* hexagonal NaSrAs (space group P-62m, No. 189), Sr/Na site exchange, charge: 0: ML-r²SCAN+rVV10 formation energy of a close antisite pair 1.19 eV
* rhombohedral Ac3BiO6 (space group R-3, No. 148), Bi/Ac site exchange, charge: 0: ML-DFT-r2SCAN formation energy of a close antisite pair 0.14 eV
* monoclinic KNa3Ba2O4 (space group P21/m, No. 11), O/Ba site exchange, charge: 0: ML-r²SCAN+rVV10 formation energy of a close antisite pair 5.56 eV
* monoclinic EuMoO4F (space group P21/c, No. 14), Eu/Mo site exchange, charge: 0: ML-DFT-r2SCAN formation energy of a close antisite pair 4.96 eV
* cubic Mn7ZnTe8 (space group F-43m, No. 216), Mn/Zn site exchange, charge: 0: ML-r²SCAN+rVV10 formation energy of a close antisite pair 0.20 eV
* cubic CaTa26C27 (space group Fm-3m, No. 225), C/Ca site exchange, charge: 0: ML-DFT-r2SCAN formation energy of a close antisite pair 9.34 eV
* Pd2Pt21Au4 (space group P-31m), Pt and Au on each other's sites, charge: 0: ML-DFT-r2SCAN formation energy of a close antisite pair -0.04 eV
* monoclinic Bi2SO5 (space group C2, No. 5), S/Bi site exchange, charge: 0: ML-DFT-r2SCAN formation energy of a close antisite pair 2.74 eV
* tetragonal Ti3Al4Pd2 (space group P-421m, No. 113), Al/Ti site exchange, charge: 0: ML-DFT-r2SCAN formation energy of a close antisite pair 0.77 eV
* tetragonal CaSiN2 (space group I-42d, No. 122), Ca/Si site exchange, charge: 0: ML-DFT-r2SCAN formation energy of a close antisite pair 6.26 eV
* monoclinic Ba6Co3In (space group P21/m, No. 11), Co/In site exchange, charge: 0: ML-DFT-r2SCAN formation energy of a close antisite pair 0.95 eV
* MgIn4P4Te (space group Imm2), Te and Mg on each other's sites, charge: 0: ML-r²SCAN+rVV10 formation energy of a close antisite pair 3.58 eV
* Sr3Rh3PbO11 (space group Im-3m), Rh and Sr on each other's sites, charge: 0: ML-DFT-r2SCAN formation energy of a close antisite pair 4.11 eV
* tetragonal Na4TaN4 (space group I4/m, No. 87), Ta/Na site exchange, charge: 0: ML-DFT-r2SCAN formation energy of a close antisite pair 3.71 eV
* tetragonal YSb4Ge2 (space group P42/mnm, No. 136), Sb/Ge site exchange, charge: 0: ML-DFT-r2SCAN formation energy of a close antisite pair 0.56 eV
* tetragonal LaFe4Ga8 (space group I4/mmm, No. 139), La/Fe site exchange, charge: 0: ML-DFT-r2SCAN formation energy of a close antisite pair 3.26 eV